Crystal; Space group; Case; Method; Remark; Result
Zr3NbCo8; #123; -; ML-DFT-r2SCAN; -; plasma frequency 2.91 eV
glassy Si0.96Ca0.04O1.96; -; -; ML-r2SCAN+rVV10; a learned potential made the glass; energy of formation from the elements -2.99 eV per atom
BaPt2Si4(112) slab; #139; -; ML-RPBE; -; CO adsorption energy (RPBE) -0.85 eV
MgIn4HgSe8(100) slab; #82; -; an ML model of the study of adsorption in HSE06 (starting from r2SCAN's structures); -; Ead of H using HSE06 0.32 eV
Sc3TaN; Cmcm; -; ML-DFT-r2SCAN; -; modulus of elasticity in shear 59 GPa
Mg2ZnCl6O24; #143; -; ML-DFT-r2SCAN; -; directionally averaged lattice thermal conductivity κl at 300 K for a monoisotopic composition (Peierls–Boltzmann equation, r2SCAN) 1.16 W m-1 K-1
ZnAlPSe; #160; neutral vacancy on the selenium sublattice, Se-rich; ML-DFT-r2SCAN; -; defect formation energy 3.98 eV
GaRhF6; #182; -; ML-r2SCAN+rVV10; -; me* 3.4 m_e
InWO4; #2; -; ML-r2SCAN+U and HSE06; -; ε∞ 5.35
orthorhombic AlInN2(010) [wurtzite (10-10)]/cubic GaSb(111)B heterointerface, coincidence cell 2; -; -; ML-r2SCAN+rVV10 with HSE06 band edges; -; valence band lineup (AlInN2 measured from GaSb) -1.79 eV
MgCdTe2; #115; europium-on-cadmium substitution; ML-DFT-HSE06; further charges may be stable; E(0/-) - E_VBM 2.21 eV
TaCoNiZn(105) slab; #119; -; ML-DFT-r2SCAN; -; WF 4.55 eV
3C-SiC(110) with a LaGe overlayer; -; -; ML-r2SCAN with HSE06 band edges; this method failed a lab check; Schottky barrier Φn 0.62 eV
Li2AcBS4; #11; -; ML-r2SCAN and r2SCAN+rVV10; -; low-frequency dielectric constant 14.2
hexagonal C(0001)/trigonal ZrTe2(0001) junction; -; -; ML-r2SCAN+rVV10; this method failed a lab check; work of separation per unit area 0.30 J m-2
Ca3Pt3Ge(110) slab; #12; -; ML-DFT-r2SCAN; -; WF 2.73 eV